Machine-learning estimates, not calculations

| formula | case | method | E$_{bind}$ for E$_F$ = E$_v$ + E$_g$/2 (positive means attraction) [eV] |
|---|---|---|---|
| zinc blende Si$_{0.5}$Ge$_{0.5}$ | pair made of B at the Si position and Mg at the Si position ($\mathrm{B_{Si}}$–$\mathrm{Mg_{Si}}$), long-range-ordered alloy | estimated HSE06 | -0.31 |